Estimates from a network trained on simulations for known or invented materials (not first-principles results):

ML-r2SCAN+rVV10 run on triclinic SrBi₂Si₃O₁₀ (#2), (100) face finished: ionization potential = 6.53 eV
ML-DFT (r2SCAN) run on Fe–Ti–Zr glass (59 at.% Fe, 30 at.% Ti and 11 at.% Zr) (remark: a learned potential made the glass) finished: density = 6.56 g/cm³
ML-DD-RSH-CAM run on monoclinic C₄H₃ClO₄ (#14), vacant oxygen site (remark: further charges may be stable) finished: transition level above valence band (+1/0) = 1.53 eV
ML-DFT (r2SCAN) run on Y9Cr2Ga3S10 (P4mm) finished: shear modulus = 51 GPa
ML-r2SCAN+rVV10 run on 1T-PtTe₂(0001) deposited on orthorhombic TaVO₅(100) (remark: this method failed a lab check) finished: work of separation = 0.25 J/m²
ML-HSE06 on a learned potential's paths run on Ca5Sn2As6 (Pbam), As migration by the interstitial mechanism, path: the easiest finished: migration barrier = 0.71 eV
ML-DFT (r2SCAN) run on rhombohedral BaCa₆O(PO₄)₄ (#166) finished: formation energy = -3.15 eV/atom
ML-DFT (r2SCAN) run on monoclinic Ag₃NiGa (#12) finished: formation energy = 0.00 eV/atom